ScHf2P2 (space group P4/mbm) | ML-r2SCAN, quasi-harmonic to first order | mean linear thermal expansion coefficient at 300 K from r2SCAN: 7.9 ×10⁻⁶ K⁻¹
BaTeF6 (space group Fdd2) | ML-r2SCAN, quasi-harmonic to first order | mean linear thermal expansion coefficient at 300 K from r2SCAN: 22.8 ×10⁻⁶ K⁻¹
Mg3Ni3Al2 (space group P4/mmm) | ML-r2SCAN, quasi-harmonic to first order | mean linear thermal expansion coefficient at 300 K from r2SCAN: 16.1 ×10⁻⁶ K⁻¹
Ca4HfN4 (space group P-1) | ML-r2SCAN, quasi-harmonic to first order | mean linear thermal expansion coefficient at 300 K from r2SCAN: 8.8 ×10⁻⁶ K⁻¹
Sc3Al5O12 (space group Ia-3d) | ML-r2SCAN, quasi-harmonic to first order | mean linear thermal expansion coefficient at 300 K from r2SCAN: 8.1 ×10⁻⁶ K⁻¹
Mo3Ga (space group Pm-3n) | ML-r²SCAN | average linear thermal expansion coefficient at 300 K: 6.1 ×10⁻⁶ K⁻¹
Mg3Ag2Si2 (space group I-42d) | ML-r2SCAN, quasi-harmonic to first order | mean linear thermal expansion coefficient at 300 K from r2SCAN: 17.7 ×10⁻⁶ K⁻¹
Y7Si3Ni5As5 (space group I-43m) | ML-r2SCAN, quasi-harmonic to first order | mean linear thermal expansion coefficient at 300 K from r2SCAN: 11.1 ×10⁻⁶ K⁻¹